Estimated by a model fitted to DFT

compound & functional & work of separation [J/m²] \\
\hline
Pt(111)/NbPd$_3$(101) junction & ML-predicted r2SCAN+rVV10 & 5.67 \\